Estimates for ideal, clean interfaces

Calculations on a rhombohedral Ni3S2 (01-12)/monoclinic Pt5Se4 (001) stack with surrogate r2SCAN+rVV10 yield a work of separation of 1.62 J/m². With surrogate r2SCAN+rVV10, we obtain for a hexagonal LiPd (10-10)/α-V3S (110) stack a work of separation of 2.72 J/m². With surrogate r2SCAN+rVV10, we obtain for a monoclinic Co2Al9 (011)/cubic YZn (110) stack a work of separation of 2.65 J/m². Calculations on C2/m Nb6C5(110) on R-3m SrSn2As2(0001) with surrogate r2SCAN+rVV10 yield a work of separation of 1.8 J/m². Calculations on an orthorhombic Ag2BaSnSe4 (010)/monoclinic Bi2O3 (10-1) stack with surrogate r2SCAN+rVV10 yield a work of separation of 0.49 J/m². With surrogate r2SCAN+rVV10, we obtain for a L12 ThRh3 (110)/orthorhombic SrHfO3 (001) stack (remark: this method failed a lab check: work of separation) a work of separation of 2.29 J/m². With surrogate r2SCAN+rVV10, we obtain for Ce (111) deposited on Ti2N (110) (remark: this method has passed no lab check, and failed one on pairs that react) a work of separation of 2.89 J/m². Calculations on P213 PtAl(110) on F-43m BN(110) with surrogate r2SCAN+rVV10 (remark: this method failed a lab check: work of separation) yield a work of separation of 1.56 J/m². With surrogate r2SCAN+rVV10, we obtain for a tetragonal FePd (101)/rhombohedral Sr3P2O8 (0001) stack (remark: this method failed a lab check: work of separation) a work of separation of 0.71 J/m². Calculations on P6/mmm YCu5(10-10) on P63/m AcCl3(10-10) with surrogate r2SCAN+rVV10 (remark: this method failed a lab check: work of separation) yield a work of separation of 0.61 J/m². With surrogate r2SCAN+rVV10, we obtain for Sc (0001) deposited on W2B (101) (remark: this method has passed no lab check, and failed one on pairs that react) a work of separation of 4.54 J/m². Calculations on a layered LiNbO2 (0001)/orthorhombic BaMgF4 (010) stack with surrogate r2SCAN+rVV10 yield a work of separation of 0.71 J/m². Calculations on Bi(0001) on Ni2Si(101) (Co2Si structure) with surrogate r2SCAN+rVV10 (remark: this method has passed no lab check, and failed one on pairs that react) yield a work of separation of 1.48 J/m². With surrogate r2SCAN+rVV10, we obtain for a face-centered cubic Ag (100)/α-Al (100) stack a work of separation of 2.4 J/m². Calculations on a rhombohedral KErS2 (0001)/trigonal La2O3 (0001) stack with surrogate r2SCAN+rVV10 yield a work of separation of 0.29 J/m². Calculations on Pb (001) deposited on Na2O (111) with surrogate r2SCAN+rVV10 (remark: this method failed a lab check: a work of adhesion's change between two substrates) yield a work of separation of 0.4 J/m². With surrogate r2SCAN+rVV10, we obtain for P-62m Pt2Ge(11-21) on R-3 CaPdF6(01-12) (remark: this method failed a lab check: work of separation) a work of separation of 0.86 J/m². With surrogate r2SCAN+rVV10, we obtain for Pnma YF3(010) on I41/amd HfSiO4(101) a work of separation of 0.95 J/m². Calculations on P63/mmc Re(0001) on Pbcm PbO(100) with surrogate r2SCAN+rVV10 (remark: this method failed a lab check: work of separation) yield a work of separation of 1.07 J/m². Calculations on a cubic BeSe (110)/rhombohedral MgTiO3 (01-12) stack with surrogate r2SCAN+rVV10 yield a work of separation of 1.33 J/m². Calculations on a tetragonal W5Si3 (110)/trigonal TiTe2 (0001) stack with surrogate r2SCAN+rVV10 yield a work of separation of 1.34 J/m². With surrogate r2SCAN+rVV10, we obtain for an orthorhombic Zn2SnO4 (100) [spinel (110)]/monoclinic NdSe2 (10-2) stack a work of separation of 1.18 J/m². With surrogate r2SCAN+rVV10, we obtain for an orthorhombic FeB (110)/cubic NdSe (100) stack a work of separation of 2.05 J/m². Calculations on P-6m2 MoP(10-11) on P42/mnm TaO2(110) with surrogate r2SCAN+rVV10 yield a work of separation of 1.79 J/m².